Surrogate-model predictions for real and hypothetical materials.

With an ML model of the study of adsorption in HSE06 (starting from r²SCAN+rVV10's structures), we obtain for the (110) surface of AgZnPS4 [Pna21] an E_ad of S using HSE06 of 0.9 eV. With ML-r²SCAN with HSE06 band edges, we obtain for Sr incorporated on the Ac sublattice in actinium oxide (Ac2O3) [Ia-3] (in the growth that favours it most) (remark: further charges may be stable) a defect formation energy with E_F halfway between the VBM and CBM of 0.0 eV. With ML-HSE06 hybrid DFT, we obtain for EuSr2B6O12 [R-3] a predicted E_gap of 2.4 eV. With ML-r2SCAN meta-GGA, we obtain for the Nb_Zr + Zr_Nb antisite pair in AlNbZr [C2/m] (charge: 0) a formation energy of a close antisite pair of 0.4 eV. Calculations on a neutral O vacancy in BaCa2O3 [P-3m1] (O-rich) with ML-r2SCAN meta-GGA yield a formation energy E_f of 6.4 eV. Calculations on Sc on the Zn site in ScZnCuS3 [R3m] (in the growth that favours it most) with ML-r²SCAN with HSE06 band edges (remark: further charges may be stable) yield a defect formation energy with E_F halfway between the VBM and CBM of 1.0 eV. Calculations on Nb15.3Bi9.8La8.8O66.1 glass with ML-r2SCAN meta-GGA (remark: a learned potential made the glass) yield a low-frequency dielectric constant of 25. Calculations on WMoSn5Hf5O26 [P-1] with ML-r2SCAN meta-GGA yield a formation energy of -2.7 eV atom⁻¹. With ML-r²SCAN+rVV10, we obtain for Pb(111) on B2O3(01−11) (trigonal boria structure) (remark: this method failed a lab check) a work of separation of 0.2 J/m². With ML-r²SCAN+rVV10, we obtain for La2SiO5 (010)/YFeO3 (100) (remark: this method failed a lab check) a work of separation of 1.4 J/m². Calculations on the (10-14) surface of Sc3Ge6MoRh2 [R-3m] with ML-r2SCAN meta-GGA yield a vacuum work function of 4.1 eV. With ML-r²SCAN+rVV10, we obtain for the (100) Be2Cd3TeSe4 surface [Imm2] an ionization energy of 5.8 eV. With ML-r2SCAN meta-GGA, we obtain for the (10-2) PdNa2F4 surface [P21/c] an ionization energy of 5.4 eV. Calculations on the Au (110)–monolayer PtSe2 interface with ML-r²SCAN+rVV10 with HSE06 band edges (remark: this method failed a lab check) yield an n-type SBH of 0.8 eV. With ML-r2SCAN meta-GGA, we obtain for lanthanum tungsten nitride (LaWN3) [Ama2] an effective mass of holes of 1.2 m₀. Calculations on the VN (100)–monolayer SnSe2 interface with ML-r²SCAN+rVV10 with HSE06 band edges (remark: this method failed a lab check) yield an n-type SBH of 0.0 eV. Calculations on In0.0625Al0.9375As0.4375Sb0.5625/GaAs0.3125P0.4375Sb0.25 on a (110) Ge substrate with ML-HSE06 with spin–orbit coupling (remark: this method failed a lab check) yield a conduction-band offset (second layer minus the first layer) of 0.4 eV. With ML-r2SCAN meta-GGA, we obtain for Zr2B [I4/mcm] a formation energy of -0.4 eV atom⁻¹. Calculations on Al3Ti7B20 [P4] with ML-r2SCAN meta-GGA yield a shear modulus of 202 GPa. Calculations on Sn2Sr3Te4 [C2/m] with ML-r2SCAN meta-GGA yield a formation energy of -1.3 eV atom⁻¹. With ML-r2SCAN meta-GGA, we obtain for LiBTeO5 [P-1] a predicted E_gap of 3.0 eV. With ML-r2SCAN meta-GGA, we obtain for amorphous Ta54Al46 oxide (remark: a learned potential made the glass) a low-frequency dielectric constant of 13. Calculations on the (110) surface of CsFeO2 [P213] with ML-r2SCAN meta-GGA yield a γ_surf of 0.6 J/m². With an ML model of the study of a defect (r²SCAN, against HSE06's band edges), we obtain for a H interstitial defect in α-zinc silicate (remark: further charges may be stable) a ΔH_f of the defect at E_F = E_VBM + E_g/2 in its most favorable growth limit of 0.4 eV. Calculations on the (10-10) Tc2W7Si surface [P6122] with ML-DFT (PBEsol) yield a γ_surf of 3.1 J/m². Calculations on Ta22.1Mg11.4O66.6 glass with ML-r2SCAN meta-GGA (remark: a learned potential made the glass) yield a low-frequency dielectric constant of 16. Calculations on BaTiO3/LaAlxSc1−xO3 (x = 0.25) on a (001) LaAl0.25Y0.75O3 substrate with an ML model of a dielectric-dependent hybrid with spin–orbit coupling (remark: this method failed a lab check) yield a conduction-band offset (second layer minus the first layer) of 2.9 eV. Calculations on I-42d ZnSiAs2(110) on P63/mmc LiO(10-10) with ML-r²SCAN+rVV10 (remark: this method failed a lab check) yield a work of separation of 0.3 J/m². With ML-r2SCAN meta-GGA, we obtain for the (010) surface of Ni2Al3Ge [Pnma] a vacuum work function of 4.6 eV. With ML-r²SCAN+rVV10 with HSE06 band edges, we obtain for the Mo2C (111)/AlAs (110) contact (remark: this method failed a lab check) an n-type SBH of 0.9 eV. Calculations on W incorporated on the Sb sublattice in antimony triiodide (SbI3) [R-3] with ML-HSE06 hybrid DFT (remark: further charges may be stable) yield an acceptor ionization energy (0/−) of 1.8 eV. With ML-HSE06 hybrid DFT, we obtain for Ca3CuO4 [Pna21] an ε_inf of 3.8.